Learned estimates of DFT results (not calculations).

Y₆SiCl₂S₃ (space group C2/m); ML-r²SCAN; Young modulus 108 GPa
Ag2ReBr6 (space group P2221); ML-r²SCAN+rVV10; Young modulus 20.2 GPa
MnBiGeO5 (space group Pnnm); ML-r²SCAN+U; Young modulus 121 GPa
Ba₂₈ErAl₂₀V₂₃ (space group Pm3̄); ML-r²SCAN; Young modulus 40.1 GPa